Surrogate-model predictions

| Formula | Method | Remark | Result |
|---|---|---|---|
| Fm-3m Pt(100) on Pm-3m ZrRu(111) | ML-r2SCAN+rVV10 | - | work of separation (WoS) 4.87 J/m² |
| cubic PtSn2(111) on tetragonal Cu2S(102) | ML-r2SCAN+rVV10 | this method failed a lab check: work of separation | work of separation (WoS) 0.93 J/m² |
| bcc Na(110) on cubic ZrB12(110) | ML-r2SCAN+rVV10 | - | work of separation (WoS) 1.68 J/m² |
| hexagonal Hf5Al3N(10-10) on monoclinic HfTe3(001) | ML-r2SCAN+rVV10 | - | work of separation (WoS) 1.77 J/m² |
| hcp Lu(0001) on cubic ScB12(111) | ML-r2SCAN+rVV10 | - | work of separation (WoS) 5.27 J/m² |
| α-Po(100) on tetragonal CuGaTe2(110) | ML-r2SCAN+rVV10 | this method failed a lab check: work of separation | work of separation (WoS) 0.39 J/m² |
| R-3m Bi(01-12) on P6/mmm CoSn(10-10) | ML-r2SCAN+rVV10 | - | work of separation (WoS) 1.53 J/m² |
| α-Ga(100) on fcc Rh(100) | ML-r2SCAN+rVV10 | - | work of separation (WoS) 4.47 J/m² |
| cubic Si(100) on fluorite-type HgF2(110) | ML-r2SCAN+rVV10 | - | work of separation (WoS) 4.34 J/m² |
| fcc Pt(111) on MoSi2-type TaNi2(112) | ML-r2SCAN+rVV10 | - | work of separation (WoS) 5.5 J/m² |
| cubic Nb3Al2C(100) on orthorhombic Nb5B6(010) | ML-r2SCAN+rVV10 | - | work of separation (WoS) 5.17 J/m² |
| P4/mbm V3B2(201) on Fm-3m Li2Te(110) | ML-r2SCAN+rVV10 | this method failed a lab check: work of separation | work of separation (WoS) 1.28 J/m² |
| Pb(111) on Pd2Si(10−11) (Fe2P structure) | ML-r2SCAN+rVV10 | this method has passed no lab check, and failed one on pairs that react | interfacial cleavage energy 1.63 J/m² |
| Cu(001) on TiSi(110) (FeB structure) | ML-r2SCAN+rVV10 | this method has passed no lab check, and failed one on pairs that react | interfacial cleavage energy 2.95 J/m² |
| orthorhombic Ag3Sn(100) on trigonal La2O3(0001) | ML-r2SCAN+rVV10 | this method failed a lab check: work of separation | work of separation (WoS) 0.6 J/m² |
| P4/mmm TaRu(101) on P63/mmc Pt2B(0001) | ML-r2SCAN+rVV10 | - | work of separation (WoS) 4.58 J/m² |
| fcc Pd(111) on cubic LuRh2(110) | ML-r2SCAN+rVV10 | - | work of separation (WoS) 4.11 J/m² |
| hexagonal LaCu2(10-11) on rhombohedral RbDyO2(10-14) | ML-r2SCAN+rVV10 | this method failed a lab check: work of separation | work of separation (WoS) 1.23 J/m² |
| B2 VTc(100) on scheelite-type ZrGeO4(001) | ML-r2SCAN+rVV10 | this method failed a lab check: work of separation | work of separation (WoS) 2.86 J/m² |
| cubic TbHg(111) on hexagonal Ni3N(0001) | ML-r2SCAN+rVV10 | - | work of separation (WoS) 3.58 J/m² |
| tetragonal LaCuOSe(100) on cubic PbSe(110) | ML-r2SCAN+rVV10 | - | work of separation (WoS) 0.74 J/m² |
| tetragonal CuGaTe2(103) on rocksaline MgMoN2(10-10) | ML-r2SCAN+rVV10 | - | work of separation (WoS) 1.32 J/m² |
| P-3m1 Ag2F(10-10) on Fm-3m LiH(100) | ML-r2SCAN+rVV10 | this method failed a lab check: work of separation | work of separation (WoS) 1.41 J/m² |
| cubic CoSi2(110) on cubic ScPt(110) | ML-r2SCAN+rVV10 | - | work of separation (WoS) 2.96 J/m² |